Estimated by a model fitted to DFT

formula & method & remark & work of separation W_sep [J m⁻²] \\
\hline
Cu₂GeS₃ (010) [Cc] deposited on Ba₂TiO₄ (101̄) [P2₁/c] & estimated r2SCAN+rVV10 & - & 1.2 \\
Te₂SO₇ (010) [Pmn2₁] deposited on LaOBr (001) [P4/nmm] & estimated r2SCAN+rVV10 & - & 0.2 \\
Ti₂InN (0001) [P6₃/mmc] deposited on CaGeN₂ (110) [I4̄2d] & estimated r2SCAN+rVV10 & this method failed a lab check: work of separation & 3.1 \\
PdGa (110) [P2₁3] deposited on Na₂HgO₂ (110) [I4/mmm] & estimated r2SCAN+rVV10 & this method failed a lab check: work of separation & 1.1 \\
TiAl (001) [P4/mmm] deposited on NbGe₂ (101̄1) [P6₂22] & estimated r2SCAN+rVV10 & - & 4 \\
BaAg₅ (112̄1) [P6/mmm] deposited on YPt₂ (110) [Fd3̄m] & estimated r2SCAN+rVV10 & - & 2.3 \\
Ti₃AlC (111) [Pm3̄m] deposited on PtTe (0001) [R3̄m] & estimated r2SCAN+rVV10 & - & 2.1 \\
Fe₂B (001) [I4/mcm] deposited on Co (110) [Fm3̄m] & estimated r2SCAN+rVV10 & - & 4.8 \\
Ag (100) [Fm3̄m] deposited on InVO₄ (010) [Cmcm] & estimated r2SCAN+rVV10 & this method failed a lab check: work of separation & 0.9 \\
Ba₂MgWO₆ (100) [Fm3̄m] deposited on SrHfO₃ (010) [Pnma] & estimated r2SCAN+rVV10 & - & 2.9 \\
InSe (0001) [P6₃/mmc] deposited on CaO₂H₂ (0001) [P3̄m1] & estimated r2SCAN+rVV10 & - & 0.2 \\
CrB (021) [Cmcm] deposited on TaS₂ (0001) [P6₃/mmc] & estimated r2SCAN+rVV10 & - & 2.8 \\
Zr₂Ni (110) [I4/mcm] deposited on InSb (110) [F4̄3m] & estimated r2SCAN+rVV10 & this method failed a lab check: work of separation & 2.4 \\
TiO₂ (112) [I4₁/amd] deposited on CdP₂ (110) [Pna2₁] & estimated r2SCAN+rVV10 & - & 0.4 \\
MnAs (101̄0) [P6₃/mmc] deposited on GdNbO₄ (110) [C2/c] & estimated r2SCAN+rVV10 & this method failed a lab check: work of separation & 0.6 \\
Ge (110) [Fd3̄m] deposited on BiO₂ (111) [C2/c] & estimated r2SCAN+rVV10 & - & 2.8 \\
Pm-3m ScPt(111) on R-3 CaMgC2O6(10-14) & estimated r2SCAN+rVV10 & this method failed a lab check: work of separation & 1.3 \\
Hf (101̄0) [P6₃/mmc] deposited on ZrNi₃ (101̄1) [P6₃/mmc] & estimated r2SCAN+rVV10 & - & 5.2 \\
Ta₂B (211) [I4/mcm] deposited on In (001) [I4/mmm] & estimated r2SCAN+rVV10 & - & 2.5 \\
Y₄C₅ (100) [Pbam] deposited on Mo₃Ge (111) [Pm3̄n] & estimated r2SCAN+rVV10 & - & 2.5 \\
Pt(111) on B-ended ScB2(0001) (aluminium diboride structure) & estimated r2SCAN+rVV10 & this method has passed no lab check, and failed one on pairs that react & 4.8 \\
Ir (100) [Fm3̄m] deposited on AlB₂ (101̄1) [P6/mmm] & estimated r2SCAN+rVV10 & - & 5.1 \\
Pt (111) [Fm3̄m] deposited on Sr₃SnO (100) [Pm3̄m] & estimated r2SCAN+rVV10 & - & 2.7 \\
P-3m1 SnS2(0001) on Cmcm InVO4(010) & estimated r2SCAN+rVV10 & - & 0.2 \\
InF₃ (011̄2) [R3̄c] deposited on NaNO₃ (101̄1) [R3̄c] & estimated r2SCAN+rVV10 & - & 0.7 \\
Pnma SrNbO3(010) on Fm-3m Ir2P(100) & estimated r2SCAN+rVV10 & - & 4 \\
Pm-3m NdCd(100) on P-6m2 WC(10-10) & estimated r2SCAN+rVV10 & - & 3.5 \\
AgI (111)B [F4̄3m] deposited on ZrO₂ (111) [Fm3̄m] & estimated r2SCAN+rVV10 & - & 0.3 \\
I41/amd Sn(100) on P63/mmc Ta3AlC2(0001) & estimated r2SCAN+rVV10 & - & 3.1 \\
Co (0001) [P6₃/mmc] deposited on Pd (111) [Fm3̄m] & estimated r2SCAN+rVV10 & - & 3.9 \\
FePt (101) [P4/mmm] deposited on BaPd (010) [Cmcm] & estimated r2SCAN+rVV10 & - & 1.6 \\
Pb (111)/LiF (001) interface & estimated r2SCAN+rVV10 & this method failed a lab check: a work of adhesion's change between two substrates & 0.3 \\